# Approximate values from a learned model

ML-GW (G0W0@r2SCAN) run on rhombohedral Ca3 Mg1 Se4 in R3̄m finished: estimated band gap = 4.00 eV
ML-HSE06 run on monoclinic Ga1 In1 N4 Ti1 Zn1 in Pc finished: estimated band gap = 3.27 eV